CuFe3 (space group P63/mmc), neutral V(Fe) defect, Fe-rich growth conditions by ML-r2SCAN => formation energy 1.5 eV
Rh9SnLu3C4 (space group P2/m), neutral V(Lu) defect, Lu-rich growth conditions by ML-r2SCAN => formation energy 4.1 eV
TiScN2 (space group P4/mmm), neutral V(Ti) defect, Ti-rich growth conditions by ML-r2SCAN => formation energy 4.0 eV
RuCu14InO11 (space group P63), neutral V(O) defect, O-rich growth conditions by ML-r2SCAN => formation energy 2.4 eV
Pt2Sr5O9 (space group P321), neutral V(Pt) defect, Pt-rich growth conditions by ML-r2SCAN => formation energy 4.6 eV
AgRhP2O8 (space group P-1), neutral V(O) defect, O-rich growth conditions by ML-r2SCAN => formation energy 1.6 eV
LaTl2KS3 (space group P21/m), neutral V(K) defect, K-rich growth conditions by ML-r2SCAN => formation energy 3.7 eV
Be2MgSe3 (space group Fdd2), neutral V(Se) defect, Se-rich growth conditions by ML-r2SCAN => formation energy 4.5 eV
TiNa2O2S (space group C2/c), neutral V(Na) defect, Na-rich growth conditions by ML-r2SCAN => formation energy 3.9 eV
ZnMg4S5 (space group R3m), neutral V(S) defect, S-rich growth conditions by ML-r2SCAN => formation energy 4.2 eV
PtCs2Se2 (space group Immm), neutral V(Se) defect, Se-rich growth conditions by ML-r2SCAN => formation energy 3.1 eV
PdSc2Ge (space group Fm-3m), neutral V(Ge) defect, Ge-rich growth conditions by ML-r2SCAN => formation energy 2.0 eV
Nb2Ba4O9 (space group P21/c), neutral V(Ba) defect, Ba-rich growth conditions by ML-r2SCAN => formation energy 8.0 eV
Be2V2O7 (space group C2/c), neutral Be vacancy, Be-rich by ML-r2SCAN => formation energy 8.8 eV
BiLaGe2O7 (space group Imma), neutral V(O) defect, O-rich growth conditions by ML-r2SCAN => formation energy 4.2 eV
NaGeTaO5 (space group C2/c), neutral V(O) defect, O-rich growth conditions by ML-HSE06 => formation energy 3.8 eV
manganese silicide (space group P213), neutral V(Si) defect, Si-rich growth conditions by ML-r2SCAN => formation energy 2.2 eV
C11H12N2O4S (space group P-1), neutral V(O) defect, O-rich growth conditions by ML-r2SCAN => formation energy 1.6 eV
Sr2AuAl7 (space group P-4m2), neutral Al vacancy, Al-rich by ML-r2SCAN => formation energy 0.9 eV
CrW4V4 (space group I4/mmm), neutral Vac(W) defect, W-rich growth conditions by ML-r2SCAN => formation energy 3.6 eV
VTe4 (space group C2/c), neutral Vac(Te) defect, Te-rich growth conditions by ML-r2SCAN+rVV10 => formation energy 0.9 eV
Hf3SbS8 (space group R-3m), neutral V(S) defect, S-rich growth conditions by ML-r2SCAN+rVV10 => formation energy 1.7 eV
Y3C2 (space group R-3m), neutral V(C) defect, C-rich growth conditions by ML-r2SCAN => formation energy 1.0 eV
PmY2Pd (space group Cmcm), neutral Pd vacancy, Pd-rich by ML-r2SCAN => formation energy 2.4 eV
SnK16GeSb8 (space group P-1), neutral V(Sb) defect, Sb-rich growth conditions by ML-r2SCAN+rVV10 => formation energy 1.9 eV
ScPtAl2 (space group Cmcm), neutral Al vacancy, Al-rich by ML-r2SCAN => formation energy 2.7 eV
BiAs3O9 (space group P21/m), neutral V(Bi) defect, Bi-rich growth conditions by ML-r2SCAN => formation energy 8.6 eV
Rh3Si2 (space group P-3m1), neutral V(Rh) defect, Rh-rich growth conditions by ML-r2SCAN => formation energy 2.4 eV
WPbAl5O10 (space group R3m), neutral V(O) defect, O-rich growth conditions by ML-r2SCAN => formation energy 5.9 eV
FeNbB2 (space group Pnma), neutral V(Nb) defect, Nb-rich growth conditions by ML-r2SCAN => formation energy 3.9 eV
La8AsFe4S3 (space group R-3m), neutral V(S) defect, S-rich growth conditions by ML-r2SCAN+rVV10 => formation energy 5.1 eV
Os32Ti13Sc19 (space group R32), neutral V(Os) defect, Os-rich growth conditions by ML-r2SCAN => formation energy 0.8 eV